Estimates, from a fitted model

Columns: ML-estimated stiffness coefficient C12 [gigapascals]; ML-estimated bulk modulus [gigapascals]; ML-estimated heat of formation [eV per atom]
Sc1.41Zr0.3F2.59 50, 80, -3.4
InAg 62, 68, -0.07
Cs0.4K0.6O1.87 21, 21, -1.0
LuFe2B2C 140, 190, -0.46
CdZn2 41, 56, -0.01
Zr0.06Ge0.94Se2 6.7, 19, -0.39
Hf0.06Ti0.94O2 150, 200, -3.3
Cu2SiO4 110, 100, -1.8
GdH2Br 31, 39, -1.2
LiCdF3 (Pm-3m, No. 221) 44, 69, -2.7
Mn0.8Nb2.2 130, 200, -0.05
Fe0.09Au0.91 130, 160, 0.04
SrO0.4Se0.6 38, 58, -2.6
P63/mmc F1.96Cl0.04 4.6, 5.3, -0.28
Fe0.81Ni0.19 130, 140, 0.00
CsNb2ZnF13 12, 17, -3.2